# Neural-network predictions for real and hypothetical materials

With ML-r2SCAN+rVV10 and r2SCAN, we obtain for Y2O2(TeO3) (space group No. 39) a hydrostatic d coefficient magnitude of 1.21 pC/N.